Machine-learning estimates, not calculations

[ML-estimated r2SCAN+rVV10] CrB-type TaB(101) with a Pb(001) overlayer (remark: this method has passed no lab check, and failed one on pairs that react): work of separation = 1.87 J/m²